Ti3Zn4Al2 in C2/m
functional: ML-DFT (r2SCAN)
rigidity modulus: 85 GPa

P63/mmc La(0001) on Fm-3m Ag(110)
functional: ML-r2SCAN+rVV10
remark: this method failed a lab check
work of separation per unit area: 2.26 J m-2

Ge/Zn0.75Mg0.25S0.5Se0.3125Te0.1875 on GaAs(001)
functional: ML-HSE06 + spin-orbit coupling
remark: this method failed a lab check
valence band step from Zn0.75Mg0.25S0.5Se0.3125Te0.1875 to Ge: 1.53 eV

IrGa in contact with Ge(100)
functional: ML-r2SCAN with HSE06 band edges
remark: this method failed a lab check
Schottky barrier Φ_n: 0.61 eV

BaAl12Ir2Pt in Immm, No. 71
functional: ML-DFT (r2SCAN)
bulk modulus B: 99 GPa

amorphous Ta45Mg30Al25 oxide
functional: ML-hybrid DFT (HSE06)
remark: a learned potential made the glass
estimated bandgap with tail states: 4.98 eV

Bi4As3P in P63
functional: ML-r2SCAN+rVV10
bulk modulus B: 36.9 GPa

interface of AlSb0.3125P0.6875 with In0.0625Ga0.9375As0.1875P0.8125 on a (001) Al0.9375Ga0.0625As0.3125P0.6875 substrate
functional: ML-HSE06 + spin-orbit coupling
remark: this method failed a lab check
conduction band step from AlP0.6875Sb0.3125 to In0.0625Ga0.9375As0.1875P0.8125: 0.53 eV

CeTeO5 in C2/c, No. 15, (010) facet
functional: ML-DFT (r2SCAN)
specific surface energy: 0.84 J m-2

IrSn on ZnO(000-1)
functional: ML-r2SCAN with HSE06 band edges
remark: this method failed a lab check
Schottky barrier Φ_n: 0.32 eV

NiPSe in Pmn2_1, No. 31
functional: ML-DFT (r2SCAN)
rigidity modulus: 54 GPa

Na3LiP2O7 in C222_1, No. 20
functional: ML-DFT (r2SCAN)
isotope-pure κ_ph at T = 300 K, averaged over directions (BTE, r2SCAN): 0.98 W/m-K

Ti3Sn8BN9 in Amm2, No. 38
functional: ML-DFT (r2SCAN)
enthalpy of formation: -0.67 eV per atom

V6RuGe2 in P-62m, No. 189
functional: ML-DFT (r2SCAN)
estimated energy gap: 0.00 eV

Bi2SiO5(100)/Sr2Nb2O7(010)
functional: ML-r2SCAN+rVV10 with HSE06 band edges
valence band step from Sr2Nb2O7 to Bi2SiO5: 0.60 eV

SiAs2O7 in Pa-3, No. 205
functional: ML-hybrid DFT (HSE06)
high-frequency dielectric constant ε_∞: 2.84